Machine-learning estimates, not calculations

crystal	functional	remark	work of separation [J/m^2]
ReB2 (11−20)/Zr (0001) interface	ML-estimated r2SCAN+rVV10	this method has passed no lab check, and failed one on pairs that react	5.28
orthorhombic BaPd (010) deposited on orthorhombic FeSe2 (001)	ML-estimated r2SCAN+rVV10	this method failed a lab check: work of separation	1.29
P-3m1 Sc2C(0001) on Pm-3m FeNi3(111)	ML-estimated r2SCAN+rVV10	-	3.97
monoclinic Ni3Sn4 (100) deposited on orthorhombic Bi2GeO5 (110)	ML-estimated r2SCAN+rVV10	this method failed a lab check: work of separation	1.41
L12 CuAu3 (100) deposited on cubic BaZrO3 (110)	ML-estimated r2SCAN+rVV10	this method failed a lab check: work of separation	1.18
hexagonal Ti2InN (0001) deposited on orthorhombic ZrGeTe4 (010)	ML-estimated r2SCAN+rVV10	this method failed a lab check: work of separation	2.62
B2 ErMg (110) deposited on cubic Sc4C3 (110)	ML-estimated r2SCAN+rVV10	this method failed a lab check: work of separation	2.57
hexagonal Pd2Si (0001) deposited on 6H SiC (0001)A	ML-estimated r2SCAN+rVV10	this method failed a lab check: work of separation	3.5
orthorhombic Co2Si (001) deposited on trigonal PtSe2 (0001)	ML-estimated r2SCAN+rVV10	-	1.34
orthorhombic Pd7Se4 (010) deposited on L21 Co2FeAl (111)	ML-estimated r2SCAN+rVV10	-	3.11
trigonal BaZnO2 (0001) deposited on orthorhombic LaInO3 (110)	ML-estimated r2SCAN+rVV10	-	2.03
Pm-3m TbHg(110) on P6/mmm TaB2(10-12)	ML-estimated r2SCAN+rVV10	-	3.07
tetragonal MnGa (001) deposited on cubic TiIr3 (111)	ML-estimated r2SCAN+rVV10	-	4.71
tetragonal BaTe2 (101) deposited on hexagonal BeO (10-10)	ML-estimated r2SCAN+rVV10	-	0.44
bcc W (100) deposited on tetragonal KN3 (001)	ML-estimated r2SCAN+rVV10	this method failed a lab check: work of separation	2.07
tetragonal Hf5Te4 (100) deposited on cubic Rb2S (110)	ML-estimated r2SCAN+rVV10	this method failed a lab check: work of separation	0.61